## C14H16O (space group P-1, No. 2), (102)-oriented surface, from the bulk band edges
ML-HSE06 results
ionization energy: 5.77 eV

## Y2Mg5Mn5Se12 (space group C2/m), (11-1) surface
ML-r2SCAN+rVV10 results
surface energy: 0.65 J/m²

## Ga9In4Ba6Ge5 (space group R-3m, No. 166), (01-18)-oriented surface
ML-r2SCAN results
surface energy: 0.60 J/m²

## ordered AlSb0.5As0.5 (space group I-42d, No. 122), oxygen-for-arsenic substitution, optimal growth conditions for forming the defect
ML-r2SCAN+rVV10 with HSE06 band edges results
remark: further charges may be stable
formation energy with Fermi level in mid gap: 2.85 eV

## NbTiAlO6 (space group P4_2nm, No. 102), (110)-oriented surface
ML-r2SCAN results
ionization energy: 7.75 eV

## Mo2BiAs3S15 (space group Pc, No. 7)
ML-r2SCAN+U results
remark: without LO-TO splitting
highest zone-center phonon: 514 cm⁻¹

## Pd (111)/Mo-terminated Mo2B (001) stack
ML-r2SCAN+rVV10 results
remark: this method failed a lab check
work of separation: 5.20 J/m²

## Ni (001)/Ta-terminated Ta2B (001) stack
ML-r2SCAN+rVV10 results
remark: this method failed a lab check
work of separation: 5.60 J/m²

## Co2O3 (space group I4_1/amd, No. 141), (110)-oriented surface, from the bulk band edges
ML-HSE06 results
ionization energy: 7.34 eV

## K0.5Ag0.5NbO3–SrZr0.75Hf0.25O3 heterointerface on a (001) PbSnO3 substrate
an ML model of a dielectric-dependent hybrid with spin–orbit coupling results
remark: this method failed a lab check
hole barrier from the first layer into the second: 0.88 eV

## Ir (001)/BAs (110) stack
ML-r2SCAN+rVV10 with HSE06 band edges results
electron barrier: 1.56 eV

## Zr (0001)/B-terminated ReB2 (0001) stack
ML-r2SCAN+rVV10 results
remark: this method failed a lab check
work of separation: 5.04 J/m²

## BaMg3C4O12 (space group R32, No. 155), temperature: 300
ML-r2SCAN results
mean lattice thermal conductivity with one isotope of each element at 300 K by the Boltzmann equation in r2SCAN: 2.54 W/(m K)

## Hg0.625Zn0.1875Cd0.1875S0.125Se0.875–In0.125Al0.8125Ga0.0625As0.5625Sb0.4375 heterointerface on a (001) InP substrate
ML-HSE06 with spin–orbit coupling results
remark: this method failed a lab check
hole barrier from the first layer into the second: -0.42 eV

## GeSb5Mo3PO5 (space group Cmcm)
ML-r2SCAN+U+rVV10 and HSE06 results
electronic permittivity: 12.7

## Mn3Si (space group I4mm, No. 107)
ML-r2SCAN results
mean linear thermal expansion at 300 K: 14.1 ppm/K

## ScZn2 (space group P6/mmm), (10-11) surface
ML-r2SCAN results
work function: 3.74 eV

## Mg4Ac3SmO10 (space group P1, No. 1)
ML-r2SCAN results
remark: without LO-TO splitting
highest zone-center phonon: 652 cm⁻¹

## amorphous Ta71Zr15Si14 oxide
ML-r2SCAN+rVV10 results
remark: a learned potential made the glass
Young's modulus: 90 GPa

## SiP2O7 (space group P6_3/m, No. 176), rhodium-for-silicon substitution
ML-HSE06 results
remark: further charges may be stable
transition level above valence band (0/-1): 2.59 eV

## Zr2Ba5BN7 (space group P4/nmm, No. 129)
ML-r2SCAN results
electronic permittivity: 6.28

## SnTiS (space group P4/nmm, No. 129), (110)-oriented surface
ML-RPBE results
adsorption energy of N by RPBE: -0.03 eV

## WSe2 (0001) (P6_3/mmc)/Ba2ZrO4 (001) (I4/mmm)
ML-r2SCAN+rVV10 with HSE06 band edges results
valence offset (film less substrate): 0.24 eV

## amorphous germanium-tellurium-selenium (45 at.% Ge, 40 at.% Te and 15 at.% Se)
ML-r2SCAN+rVV10 results
remark: a learned potential made the glass
Young's modulus: 26.7 GPa

## amorphous Ga51Ge36Zr13 oxide
ML-r2SCAN+rVV10 results
remark: a learned potential made the glass
density: 4.88 g/cm³

## VH2 (111) (Fm-3m) on top of Y2O3 (110) (Ia-3)
ML-r2SCAN+rVV10 results
remark: this method failed a lab check
work of separation: 0.92 J/m²

## amorphous Al64Si25Ti11 oxide
ML-r2SCAN results
remark: a learned potential made the glass
formation energy: -3.07 eV/atom

## CaBaAsCl (space group Cm, No. 8), (102)-oriented surface
ML-r2SCAN results
surface energy: 0.46 J/m²

## 1L arsenene contacted by Pb (111)
ML-r2SCAN+rVV10 with HSE06 band edges results
remark: this method failed a lab check
electron barrier: 0.59 eV

## GaMn2O4 (space group I4_1/amd, No. 141)
ML-HSE06 results
predicted band gap: 1.48 eV

## Zn3Pt4Zr (space group Pmma, No. 51)
ML-r2SCAN results
remark: without LO-TO splitting
highest zone-center phonon: 234 cm⁻¹

## Fm-3m YSe(100) on P42/mnm Bi2MgO6(100)
ML-r2SCAN+rVV10 results
remark: this method failed a lab check
work of separation: 5.19 J/m²